Estimates, from a fitted model

# ML-estimated band gap [electron volts]; ML-estimated thermal conductivity [W/(cm K)]; ML-estimated bulk modulus B [gigapascals]
O8RhSr4V = 1.51, 0.014, 112
Rb3.76Li0.24Ge3B6O17 = 5.49, 0.026, 61
CrCuN2 = 0.83, 0.14, 185
InCuSe0.54S1.46 = 1.34, 0.037, 64
O7RbSbTi2 = 3.42, 0.018, 98
Cl9Lu2Rb3 = 6.89, 0.011, 19.2
BrF = 2.71, 0.013, 9.6
GdNaSe2 (space group R-3m, No. 166) = 3.04, 0.022, 39.8
B2O6SrZn2 = 3.95, 0.026, 75
MoO5Sr2 = 3.51, 0.019, 70
As0.06P0.94Te = 1.03, 0.015, 26.6
Cu2GdP2S7 (space group P21/c, No. 14) = 2.31, 0.011, 43.6
GaSb0.1As0.9 = 1.13, 0.14, 72
Cd3Hf2O25Ti3W4 = 3.36, 0.022, 158
K3Mg(BO2)5 = 5.71, 0.024, 47.7
AgBa4InTe6 = 1.59, 0.0059, 33.7